Machine-learning estimates, not calculations

## wurtzite GaN in P63mc, C on N's site next to interstitial F
ML-estimated hybrid DFT (HSE06) results
binding energy (positive if they attract) (C_N(+3) + F_i(+1) → C_N–F_i(+4)): 3.24 eV

## beta-silicon nitride, (Y(Si) + Li(Si)) complex
ML-hybrid DFT (HSE06) results
binding energy (positive if they attract) (Li_Si(-1) + Y_Si(-1) → Li_Si–Y_Si(-2)): 0.53 eV

## beta-Ga2O3 in C2/m, Mo on Ga's site next to Zr on Ga's site
ML-hybrid DFT (HSE06) results
binding energy (positive if they attract) (Mo_Ga(0) + Zr_Ga(+1) → Mo_Ga–Zr_Ga(+1)): 0.08 eV

## Si2N2O in Cmc21, Mn on Si's site next to Re on Si's site
surrogate hybrid DFT (HSE06) results
binding energy (positive if they attract) (Fermi level at the conduction band's bottom): -1.19 eV

## HfO2 in Pca21, N on O's site next to interstitial N
ML-hybrid DFT (HSE06) results
binding energy (positive if they attract) (N_O(+2) + N_i(+2) → N_O–N_i(+4)): 1.32 eV

## alpha-Al2O3 in R-3c, C on Al's site next to Fe on Al's site
ML-predicted hybrid DFT (HSE06) results
remark: shallow levels aren't counted
transition level above valence band (-2/-4): 6.31 eV

## hexagonal lanthanum oxide, (Cr(i) + Se(O)) complex
ML-estimated hybrid DFT (HSE06) results
binding energy (positive if they attract) (between neutral defects): 0.55 eV

## zinc-blende GaP in F-43m, F on P's site next to Se on P's site
estimated hybrid DFT (HSE06) results
remark: shallow levels aren't counted
transition level above valence band (+1/-1): 1.62 eV

## 3C-SiC in F-43m, P on C's site next to interstitial H
ML-predicted hybrid DFT (HSE06) results
remark: shallow levels aren't counted
transition level above valence band (+2/0): 1.13 eV

## ZrO2 in P42/nmc, Ni migration by the interstitial mechanism, tetragonal, charge +2
ML-hybrid DFT (HSE06) results
migration barrier: 2.29 eV

## tetragonal SrTiO3 in I4/mcm, La on Ti's site next to N on O's site
estimated hybrid DFT (HSE06) results
remark: shallow levels aren't counted
transition level above valence band (+4/+3): 1.18 eV

## diamond cubic Si in Fd-3m, C on Si's site next to interstitial Mn
ML-hybrid DFT (HSE06) results
binding energy (positive if they attract) (Fermi level at the valence band's top): -0.09 eV

## HfSiO4 (hafnium silicate) in I41/amd, (Re(Si) + Mg(Hf)) complex
ML-hybrid DFT (HSE06) results
binding energy (positive if they attract) (Mg_Hf(-2) + Re_Si(+1) → Mg_Hf–Re_Si(-1)): 1.06 eV

## InGaZnO4 (IGZO) in P2/m, (Cd(Ga) + Ca(In)) complex, alloy in an ordered configuration
ML-predicted hybrid DFT (HSE06) results
binding energy (positive if they attract) (Fermi level at the valence band's top): 0.16 eV

## wurtzite aluminum nitride in P63mc, (Zn(Al) + Ag(Al)) complex
estimated hybrid DFT (HSE06) results
binding energy (positive if they attract) (Ag_Al(-2) + Zn_Al(-1) → Ag_Al–Zn_Al(-3)): -1.01 eV

## quartz (silica) in P3221, (Sc(Si) + As(Si)) complex
ML-hybrid DFT (HSE06) results
remark: shallow levels aren't counted
transition level above valence band (0/-2): 5.36 eV

## HfZrO4 (HZO) in Pc, (F(i) + Sb(Hf)) complex, alloy in an ordered configuration
ML-hybrid DFT (HSE06) results
remark: shallow levels aren't counted
transition level above valence band (+1/0): 0.94 eV

## bixbyite indium oxide, (H(i) + S(O)) complex
ML-hybrid DFT (HSE06) results
remark: shallow levels aren't counted
transition level above valence band (+5/+3): 0.53 eV

## cubic indium phosphide in F-43m, (Ta(In) + Ta(In)) complex
ML-predicted hybrid DFT (HSE06) results
binding energy (positive if they attract) (between neutral defects): 0.35 eV

## diamond-cubic germanium, (Sb(Ge) + Na(Ge)) complex
ML-predicted hybrid DFT (HSE06) results
binding energy (positive if they attract) (Na_Ge(-3) + Sb_Ge(+1) → Na_Ge–Sb_Ge(-2)): 1.08 eV